Estimates for ideal, clean interfaces

crystal & method & remark & work of separation [J/m²] \\
\hline
tetragonal Hf₃Si₂(100) grown on cubic YZn(111) & surrogate r²SCAN+rVV10 & - & 3.1 \\
cubic thallium bromide (110) grown on tetragonal barium titanate (110) & surrogate r²SCAN+rVV10 & - & 0.9 \\
Fm-3m Pd(100) on I-42d CuInSe2(101) & surrogate r²SCAN+rVV10 & this method failed a lab check: work of separation & 2.2 \\
tetragonal InGaSb₂(001) [zincblende (100)] grown on cubic rubidium hydride (100) & surrogate r²SCAN+rVV10 & - & 0.6 \\